Ti2InC in P63/mmc, Ti and In on each other's sites, charge: 0 by ML-r²SCAN => defect formation energy E_form of a closely spaced antisite pair 4.31 eV
Gd2 O4 Sr1 in Pnma, (Gd_Sr + Sr_Gd) defect complex, charge: 0 by ML-r²SCAN => defect formation energy E_form of a closely spaced antisite pair 1.09 eV
Ag9 Ir3 Mg5 O24 in I-4m2, (Mg_Ir + Ir_Mg) defect complex, charge: 0 by ML-r²SCAN => defect formation energy E_form of a closely spaced antisite pair 0.90 eV
NaGaO2 in R-3m, Na and Ga on each other's sites, charge: 0 by ML-r²SCAN => defect formation energy E_form of a closely spaced antisite pair 2.50 eV
Ge1 O5 Y2 in C2/c, (Ge_Y + Y_Ge) defect complex, charge: 0 by ML-r²SCAN => defect formation energy E_form of a closely spaced antisite pair 3.29 eV
Ca2 Ge1 O4 in I4/mmm, (Ca_Ge + Ge_Ca) defect complex, charge: 0 by ML-r²SCAN => defect formation energy E_form of a closely spaced antisite pair 4.87 eV
B1 Ge2 Rh4 Sn2 in I4/mmm, (Ge_Rh + Rh_Ge) defect complex, charge: 0 by ML-r²SCAN => defect formation energy E_form of a closely spaced antisite pair 2.20 eV
SrSnO3 in R-3, Sn and Sr on each other's sites, charge: 0 by ML-r²SCAN => defect formation energy E_form of a closely spaced antisite pair 3.07 eV
ordered Sn0.8Si0.2 in P2/m, (Si_Sn + Sn_Si) defect complex, charge: 0 by ML-r²SCAN => defect formation energy E_form of a closely spaced antisite pair 0.02 eV
Au1 La2 Ru1 in P4/mmm, (Au_Ru + Ru_Au) defect complex, charge: 0 by ML-r²SCAN => defect formation energy E_form of a closely spaced antisite pair 0.27 eV
Be2 Cd1 O7 Si2 in P-42_1m, (Cd_Si + Si_Cd) defect complex, charge: 0 by ML-r²SCAN => defect formation energy E_form of a closely spaced antisite pair 4.98 eV
Ga2 Ni2 O5 in Cmcm, (Ga_Ni + Ni_Ga) defect complex, charge: 0 by ML-r2SCAN+U => defect formation energy E_form of a closely spaced antisite pair 0.78 eV